Machine-learning estimates, not calculations

Im-3m Fe(110) on Cmce KO(111)
functional: estimated r²SCAN+rVV10
remark: this method failed a lab check: work of separation
separation work: 0.52 J/m2

P42/mnm RuO2(100) on Pm-3m PdCu3(110)
functional: estimated r²SCAN+rVV10
separation work: 1.98 J/m2